ML estimates for materials that may not exist (not calculations):

At the ML-DFT-r2SCAN level, SiGe(001) covered by TiS shows a γ_int of 1.18 J m⁻².

According to ML-r2SCAN+rVV10, a stack of two Li₃TeO₃(OH) monolayers (remark: this method failed a lab check) has an interfacial work of separation of 0.290 J m⁻².